ML estimates for known or invented materials (not calculations):

Calculations on TiTa$_{12}$ [P6$_1$22, no. 178] with ML-DFT-r2SCAN yield an interband ε2 (3 eV) of 17.8. Calculations on CuAsO3F [P-1] with ML-DFT-HSE06 yield a birefringence of 0.160. Calculations on the (0001) facet of SnSe$_2$ [R-3m, no. 166] with ML-r²SCAN+rVV10 yield a predicted gap at face of 0.65 eV. With ML-r²SCAN+rVV10, we obtain for a film of fcc Al(111) on cubic Nb$_3$Sn(100), lattice match 4 a contact potential of 0.38 eV. With ML-DFT-r2SCAN, we obtain for YCu$_2$Al$_3$ [C2/m, no. 12] a density of 4.90 g/cm³. Calculations on Ti4OsCu [P4/mmm] with ML-DFT-r2SCAN yield a reflectance (450 nm) of 54.1 %. With ML-DFT-r2SCAN, we obtain for a-Cu$_{16}$Zr$_{84}$ (remark: a learned potential made the glass) a mean coordination of 12.3. Calculations on Al$_2$Fe$_2$Mg [P4/mbm, no. 127] with ML-DFT-r2SCAN yield an interband ε2 (1.5 eV) of 27.6.